{"compound": "orthorhombic Au1 O3 Y1", "space_group": "Pnma", "method": "ML-HSE06+D3", "estimated energy gap [eV]": 3.13}
{"compound": "LuZr2VO8", "space_group": "I-42m", "method": "ML-HSE06", "estimated energy gap [eV]": 4.11}
{"compound": "FrKAg2Po2", "space_group": "P-3m1", "method": "ML-HSE06", "estimated energy gap [eV]": 0.43}
{"compound": "trigonal Mn1 O8 P2 Sr1 Zn1", "space_group": "P321", "method": "ML-HSE06", "estimated energy gap [eV]": 4.96}
{"compound": "tetragonal As4 Ge1 Sn1 Zn2", "space_group": "I-4", "method": "ML-HSE06 with spin-orbit coupling", "estimated energy gap [eV]": 0.79}
{"compound": "In3AsS3", "space_group": "R3c", "method": "ML-HSE06", "estimated energy gap [eV]": 1.62}
{"compound": "orthorhombic Au24 Ga6 Ni2 Si1", "space_group": "Aem2", "method": "ML-HSE06", "estimated energy gap [eV]": 0.00}
{"compound": "tetragonal Fe1 Sc1 Se3", "space_group": "I41/amd", "method": "ML-HSE06", "estimated energy gap [eV]": 0.98}
{"compound": "LiBiCaBr4", "space_group": "Imma", "method": "ML-HSE06", "estimated energy gap [eV]": 2.41}
{"compound": "monoclinic O15 Sc4 Sr6 Y2", "space_group": "C2", "method": "ML-HSE06", "estimated energy gap [eV]": 5.19}
{"compound": "FrF", "space_group": "Fm-3m", "method": "an ML model of an optimally tuned hybrid with spin-orbit coupling", "estimated energy gap [eV]": 8.70}
{"compound": "SrCa5MnV3FeO18", "space_group": "I4mm", "method": "ML-HSE06", "estimated energy gap [eV]": 0.88}